# Approximate values from a learned model (not calculations)

YbSrH2Br2 in P4mm; ML-r²SCAN; electron effective mass in the ab plane: 0.50 m0
PtLi2Br6 in P-31c; ML-r2SCAN+rVV10; electron effective mass in the ab plane: 3.2 m0
CaHAsO3 in R-3; ML-r²SCAN; electron effective mass in the ab plane: 1.56 m0
Fe2SrZn2O6 in I4/mmm; ML-r2SCAN+U; electron effective mass in the ab plane: 1.09 m0
HgAsSe3 in P-31m; ML-r²SCAN; electron effective mass in the ab plane: 0.170 m0
GeS in P63mc; ML-r2SCAN+rVV10; electron effective mass in the ab plane: 0.36 m0
Na3VO3Se in R3c; ML-r²SCAN; electron effective mass in the ab plane: 10.8 m0
SnAlRaH in P3m1; ML-r²SCAN; electron effective mass in the ab plane: 0.163 m0
TlRb3As2O8 in P-3m1; ML-r²SCAN; electron effective mass in the ab plane: 0.42 m0
Fe2Cd2O5 in R3m; ML-r²SCAN; electron effective mass in the ab plane: 0.42 m0
YLi3S3 in R-3; ML-r²SCAN; electron effective mass in the ab plane: 1.06 m0
Ga3Ca4BaSe9 in R-3m; ML-r²SCAN; electron effective mass in the ab plane: 0.44 m0
FeMnTiSrO6 in R3; ML-r2SCAN+U; electron effective mass in the ab plane: 1.86 m0
PtBaCl6 in R-3m; ML-r2SCAN+rVV10; electron effective mass in the ab plane: 0.90 m0
Ga2ZnTe2Se2 in I-4m2; ML-r2SCAN+rVV10; electron effective mass in the ab plane: 0.166 m0
Zn2LiRb2CsO4 in P-4m2; ML-r2SCAN+rVV10; electron effective mass in the ab plane: 0.37 m0
ThCs2OCl5 in I4mm; ML-r2SCAN+rVV10; electron effective mass in the ab plane: 8.4 m0
CrScSeO6 in P-31c; ML-r2SCAN+U; electron effective mass in the ab plane: 1.53 m0
MnZn2O3F in P4/nmm; ML-r2SCAN+U; electron effective mass in the ab plane: 1.27 m0
AgAsS2 in P63/mmc; ML-r²SCAN; electron effective mass in the ab plane: 0.245 m0
AcTl2CsBr6 in R3; ML-r2SCAN+rVV10; electron effective mass in the ab plane: 1.72 m0
Ga2AgKCl8 in P-3; ML-r2SCAN+rVV10; electron effective mass in the ab plane: 0.47 m0
MgGe3Br8 in R-3m; ML-r2SCAN+rVV10; electron effective mass in the ab plane: 0.287 m0
AuRb2Br5 in I4mm; ML-r2SCAN+rVV10; electron effective mass in the ab plane: 0.71 m0